Estimates, from a fitted model

HfIr (RT): ML-estimated Debye characteristic temperature = 233 K
LuGd2PtCo2C4 (RT): ML-estimated Debye characteristic temperature = 284 K
Sc3TaAg8 (RT): ML-estimated Debye characteristic temperature = 288 K
BaTaF7 (RT): ML-estimated Debye characteristic temperature = 321 K
Pb1.74Sn0.26Ge (RT): ML-estimated Debye characteristic temperature = 153 K
NdP2Rh2 (RT): ML-estimated Debye characteristic temperature = 376 K
CrSiSn (RT): ML-estimated Debye characteristic temperature = 430 K
V2.25Co0.75CrS6 (RT): ML-estimated Debye characteristic temperature = 387 K
YbPd2Ge (RT): ML-estimated Debye characteristic temperature = 188 K